Values estimated by a neural network for known or invented materials.

formula, space group, case, method, remark, result
interface of Ga0.6875In0.3125N with Ga0.75Al0.25N grown on ZnO(0001), -, -, ML-HSE06 + SOC, this method failed a lab check, hole barrier from the first layer into the second 0.41 eV
Mg2PO4, Imma, -, ML-GW (G₀W₀@r2SCAN), -, predicted band gap 6.94 eV
Ti15Fe4CoNi2Pt7, P2/m, -, "ML-r2SCAN, quasi-harmonic to first order", -, mean linear thermal expansion at 300 K by r2SCAN 9.3 10⁻⁶/K
cubic ZnS (110) covered by tetragonal Ta2Si (101), -, -, ML-r2SCAN+rVV10 with HSE06 band edges, this method failed a lab check, electron barrier 1.27 eV
non-crystalline Sb0.2B0.27N0.08H0.45 (ρ = 2.296 g/cm³), -, -, ML-DFT (r2SCAN), a learned potential made the glass, static dielectric constant 14.3
Li2Ga4BAs3Te4, C2, -, ML-r2SCAN+rVV10, -, shear modulus 26.7 GPa
AlTe, P63/mmc, "(0001) surface, from the bulk band edges", ML-r2SCAN+rVV10, -, ionization energy 4.88 eV
La3Th2Cu6Te3As13, P-62m, (30-32)-oriented surface, an ML model of the study of adsorption in HSE06 (starting from r2SCAN's structures), -, adsorption energy of H by HSE06 -0.38 eV